Properties predicted by machine learning for possibly hypothetical materials (not simulated directly).

We ran ML-r2SCAN, quasi-harmonic to first order on NaScSiO4 (space group Pnma, no. 62) and found that its mean linear thermal expansion at 300 K by r2SCAN is 9.3 10⁻⁶/K.
We ran ML-r2SCAN, quasi-harmonic to first order on wolframite-type gallium niobate and found that its mean linear thermal expansion at 300 K by r2SCAN is 6.0 10⁻⁶/K.
We ran ML-r2SCAN, quasi-harmonic to first order on La3Al6Si2NiAu4 (space group P4/mmm) and found that its mean linear thermal expansion at 300 K by r2SCAN is 11.6 10⁻⁶/K.
We ran ML-r2SCAN, quasi-harmonic to first order on Ca4Co3In16 (space group I4/mcm, no. 140) and found that its mean linear thermal expansion at 300 K by r2SCAN is 18.6 10⁻⁶/K.
When NaTaV5C10 (space group P-3m1, no. 164) is calculated with ML-r2SCAN, quasi-harmonic to first order, the mean linear thermal expansion at 300 K by r2SCAN is 8.1 10⁻⁶/K.
We ran ML-r2SCAN, quasi-harmonic to first order on Ca3Al2Si6S18 (space group P6/mcc) and found that its mean linear thermal expansion at 300 K by r2SCAN is 8.1 10⁻⁶/K.
We ran ML-r2SCAN, quasi-harmonic to first order on barium tetragermanate (BaGe4O9) (space group Pmmn, no. 59) and found that its mean linear thermal expansion at 300 K by r2SCAN is 5.9 10⁻⁶/K.
We ran ML-r2SCAN meta-GGA on Mg2Cu2Pd23Ru (space group P-1, no. 2) and found that its mean linear thermal expansion at 300 K is 12.0 ppm/K.
We ran ML-r2SCAN, quasi-harmonic to first order on Na5Nd4ScSn4O17F2 (space group P3, no. 143) and found that its mean linear thermal expansion at 300 K by r2SCAN is 11.9 10⁻⁶/K.
When Cs2LiAlF6 (space group Cc, no. 9) is calculated with ML-r2SCAN, quasi-harmonic to first order, the mean linear thermal expansion at 300 K by r2SCAN is 28.6 10⁻⁶/K.
We ran ML-r2SCAN, quasi-harmonic to first order on YBeC2 (space group R3m, no. 160) and found that its mean linear thermal expansion at 300 K by r2SCAN is 7.4 10⁻⁶/K.
When Th3MnTc3N7 (space group Pm-3m, no. 221) is calculated with ML-r2SCAN+rVV10, quasi-harmonic to first order, the mean linear thermal expansion at 300 K by r2SCAN is 7.5 10⁻⁶/K.
When Ti7In3Si3B4 (space group P42/nnm, no. 134) is calculated with ML-r2SCAN meta-GGA, the mean linear thermal expansion at 300 K is 9.3 ppm/K.
We ran ML-r2SCAN meta-GGA on ordered Si0.5Sn0.5 (space group P6/mmm, no. 191) and found that its mean linear thermal expansion at 300 K is 7.8 ppm/K.
We ran ML-r2SCAN, quasi-harmonic to first order on YSc7Ti2W3O25 (space group Pmmm) and found that its mean linear thermal expansion at 300 K by r2SCAN is 7.2 10⁻⁶/K.
We ran ML-r2SCAN meta-GGA on BaCd2P2 (space group P-3m1, no. 164) and found that its mean linear thermal expansion at 300 K is 13.0 ppm/K.